Surrogate-model predictions

{"formula": "Nb (110) [Im-3m] covered by TiIr3 (111) [Pm-3m]", "xc": "estimated r2SCAN+rVV10", "work of separation per unit area [J/m²]": 5.39}
{"formula": "WSe2 (0001) [P63/mmc] covered by Y4C5 (010) [Pbam]", "xc": "estimated r2SCAN+rVV10", "remark": "this method failed a lab check: work of separation", "work of separation per unit area [J/m²]": 0.87}